{"formula": "Ca2Mg2P2O", "sg": "I4/mmm, tetragonal", "xc": "ML-HSE", "high-frequency relative permittivity": 6.62}
{"formula": "Li5Mn4Ga5CrTe15", "sg": "Cm, monoclinic", "xc": "ML-r2SCAN+rVV10", "effective hole mass [m₀]": 1.77}
{"formula": "Al4In3Ga2P9", "sg": "Imm2, orthorhombic", "xc": "ML-r2SCANh", "high-frequency relative permittivity": 8.2}
{"formula": "amorphous Sc51Ti36Al13 oxide", "xc": "ML-r2SCAN with HSE06's shift", "remark": "a learned potential made the glass; this method failed a lab check", "predicted Tauc bandgap Eg [eV]": 4.40}
{"formula": "Au(111) coating on Si-terminated Ti3SiC2(0001)", "xc": "ML-r2SCAN+rVV10", "remark": "this method failed a lab check", "interface separation energy [J m⁻²]": 2.61}
{"formula": "amorphous Ge38Mg31Zn17S14 oxide", "xc": "ML-r2SCAN+rVV10", "remark": "a learned potential made the glass", "density [g/cm³]": 3.99}
{"formula": "amorphous 35.1Sc2O3–64.9SiO2 (mol%)", "xc": "ML-HSE", "remark": "a learned potential made the glass", "predicted band gap including tail states [eV]": 5.53}
{"formula": "Mn3Ta on top of a-HfSiO4", "xc": "ML-r²SCAN", "remark": "a learned potential made the glass; this method failed a lab check", "effective workfunction Φ_eff [eV]": 4.21}